Estimates from a network trained on simulations for materials that may not exist (not first-principles results)

Q: What does ML-r2SCAN give for the (201) face of Sn2Rh5ZnSc2 [P4/mbm]?
A: The vacuum work function is 4.21 eV.

Q: What does ML-r2SCAN give for paired Si-on-Mn and Mn-on-Si antisites in Co4Mn3Si [I4/mmm] (charge: 0)?
A: The antisite pair formation energy (nearby sites) is 0.57 eV.

Task: estimate the ML-r2SCAN+rVV10 result for W(110) on CaMoO4(112) (scheelite structure) (remark: this method failed a lab check).
Answer: work of separation W_sep 1.49 J/m^2

Task: estimate the ML-HSE06 with spin–orbit coupling result for the Al0.1875Ga0.8125As0.5P0.5/In0.0625Al0.3125Ga0.625P heterojunction on a (001) GaAs substrate (remark: this method failed a lab check).
Answer: E_c(In0.0625Al0.3125Ga0.625P) - E_c(Al0.1875Ga0.8125As0.5P0.5) -0.24 eV

Q: What does ML-r2SCAN give for the (001) face of Ga4CoY2Ge2 [I4/mmm]?
A: The vacuum work function is 3.10 eV.

Task: estimate the ML model of a dielectric-dependent hybrid with spin–orbit coupling result for the YScO3/NaSbO3 heterojunction on a (001) PbTiO3 substrate (remark: this method failed a lab check).
Answer: E_c(NaSbO3) - E_c(YScO3) -4.04 eV

Q: What does ML-r2SCAN give for the (100) face of AgH2F3 [C2/c]?
A: The E_surf is 0.18 J/m^2.

Task: estimate the ML-r2SCAN+rVV10 result for the (100) surface of BaAg2PbS3 [P21/c].
Answer: ionization potential (IP) 4.83 eV

Q: What does ML-r2SCAN give for Rb2GeO2S [C2/c] (at 300 K)?
A: The lattice thermal conductivity without isotope scattering is 0.97 W/(m·K).

Q: What does ML-r2SCAN give for a dilute Cr solute in Ti [P63/mmc]?
A: The impurity solution energy relative to its pure element is 0.58 eV.

Task: estimate the ML-r2SCAN with HSE06 band edges result for N-site O in SrSiN2 [P2_1/c] (remark: further charges may be stable).
Answer: (+1/0) donor level above the valence band 3.43 eV

Q: What does ML-r2SCAN give for the (010) surface of HgBe2S3 [Fdd2]?
A: The E_surf is 0.45 J/m^2.

Q: What does ML-r2SCAN give for ZrY5Ba5 [C2/m]?
A: The electron-phonon resistivity at 300 K is 137 μΩ cm.

Task: estimate the ML-HSE06 on a learned potential's paths result for Sr migration by the vacancy mechanism in Sr2InNbO6 [P21/c] (charge: 2, path: the easiest).
Answer: migration energy 2.80 eV

Q: What does ML-HSE06 with spin–orbit coupling give for InAs0.25P0.75/AlAs0.0625Sb0.9375 on In0.8125Ga0.1875P(001) (remark: this method failed a lab check)?
A: The E_c(AlAs0.0625Sb0.9375) - E_c(InAs0.25P0.75) is 0.56 eV.

Q: What does ML-HSE06 with spin–orbit coupling give for the In0.75Al0.25As0.375Sb0.625/AlxGa1−xSb (x = 0.9375) heterojunction on a (001) Al0.8125Ga0.1875Sb substrate (remark: this method failed a lab check)?
A: The E_c(Al0.9375Ga0.0625Sb) - E_c(In0.75Al0.25As0.375Sb0.625) is 0.80 eV.